Machine-learning estimates, not calculations

ML-predicted hybrid DFT (HSE06) gives a nearest-neighbor W_{Zr}–Hf_{Zr} pair in monoclinic zirconium(IV) oxide a binding energy (positive if they attract) (Hf_Zr(0) + W_Zr(-1) → Hf_Zr–W_Zr(-1)) of -0.02 eV.
estimated hybrid DFT (HSE06) gives a nearest-neighbor Liᵢ–Ga_{C} pair in 4H-carborundum [P6₃mc] a binding energy (positive if they attract) (between neutral defects) of 3 eV.